Machine-learning estimates, not calculations

Pm(0001) covered by monoclinic MoO2(100) / ML-predicted r2SCAN+rVV10 / ideal work of separation (W_sep): 2.8 J/m^2
Al3Sc(111)/B-terminated MgB2(0001) interface / ML-predicted r2SCAN+rVV10 (remark: this method has passed no lab check, and failed one on pairs that react) / separation work: 4.1 J/m^2
R-3m RbSmO2(10-14) on R3m MoS2(0001) / ML-predicted r2SCAN+rVV10 / ideal work of separation (W_sep): 0.6 J/m^2
Si(100) covered by CoAl(110) / ML-predicted r2SCAN+rVV10 (remark: this method failed a lab check: work of separation) / ideal work of separation (W_sep): 3.2 J/m^2
LuN(100) covered by trigonal Pr2O3(0001) / ML-predicted r2SCAN+rVV10 / ideal work of separation (W_sep): 1.3 J/m^2
Na(110)/NbSi2(0001) interface / ML-predicted r2SCAN+rVV10 (remark: this method has passed no lab check, and failed one on pairs that react) / separation work: 1.2 J/m^2
TiS3(001) covered by Ta2Si(112) / ML-predicted r2SCAN+rVV10 (remark: this method failed a lab check: work of separation) / ideal work of separation (W_sep): 3.3 J/m^2
Ir3Si(101) covered by AlB2(10-12) / ML-predicted r2SCAN+rVV10 / ideal work of separation (W_sep): 4 J/m^2
DyCl3(021) covered by TiAl3(101) / ML-predicted r2SCAN+rVV10 (remark: this method failed a lab check: work of separation) / ideal work of separation (W_sep): 0.8 J/m^2
SnSe2(0001) covered by RbHoO2(10-14) / ML-predicted r2SCAN+rVV10 / ideal work of separation (W_sep): 0.4 J/m^2
K3Bi(10-10) covered by Er(10-11) / ML-predicted r2SCAN+rVV10 (remark: this method failed a lab check: work of separation) / ideal work of separation (W_sep): 0.8 J/m^2
F-43m ZnS(100) on R-3m SnSb2Te4(0001) / ML-predicted r2SCAN+rVV10 / ideal work of separation (W_sep): 0.4 J/m^2
MnTe(10-10) covered by InGaSb2(001) [zincblende (100)] / ML-predicted r2SCAN+rVV10 / ideal work of separation (W_sep): 0.5 J/m^2
cubic C(111) covered by MnPt(001) / ML-predicted r2SCAN+rVV10 (remark: this method failed a lab check: work of separation) / ideal work of separation (W_sep): 4.8 J/m^2
Ce(001)/TaN-terminated ε-TaN-structured TaN(11−21) interface / ML-predicted r2SCAN+rVV10 (remark: this method has passed no lab check, and failed one on pairs that react) / separation work: 3.2 J/m^2
Bi(01-12) covered by VB2(10-12) / ML-predicted r2SCAN+rVV10 / ideal work of separation (W_sep): 2.2 J/m^2
Pb(001)/MoB(110) interface / ML-predicted r2SCAN+rVV10 (remark: this method has passed no lab check, and failed one on pairs that react) / separation work: 1.6 J/m^2
SnS(100) covered by Nd2O3(01-11) / ML-predicted r2SCAN+rVV10 / ideal work of separation (W_sep): 0.6 J/m^2
TcP3(100) covered by ThNi2(10-11) / ML-predicted r2SCAN+rVV10 (remark: this method failed a lab check: work of separation) / ideal work of separation (W_sep): 3.2 J/m^2
InSe(0001) [P63/mmc] covered by Ga2Te5(100) / ML-predicted r2SCAN+rVV10 / ideal work of separation (W_sep): 0.2 J/m^2
Be(0001)/Mo5Si3(101) interface / ML-predicted r2SCAN+rVV10 (remark: this method has passed no lab check, and failed one on pairs that react) / separation work: 3.4 J/m^2
ScVO4(101) covered by Nb3Si2(100) / ML-predicted r2SCAN+rVV10 (remark: this method failed a lab check: work of separation) / ideal work of separation (W_sep): 1.9 J/m^2
HfW2(100) covered by Fe4N(100) / ML-predicted r2SCAN+rVV10 / ideal work of separation (W_sep): 5.3 J/m^2
RuAl(100) covered by LaRu2(100) / ML-predicted r2SCAN+rVV10 / ideal work of separation (W_sep): 4.9 J/m^2